R-3m NaLuS2(10-11) on C2/c GdNbO4(110) | ML-r2SCAN+rVV10 with HSE06 band edges (remark: 4f levels left out) | VBO (NaLuS2 − GdNbO4) 1.90 eV